Values estimated by a neural network for real and hypothetical materials (not first-principles results).

When a Cu contact on CdZnTe2 (110) is calculated with ML-r2SCAN, the interface energy is 1.1 J/m².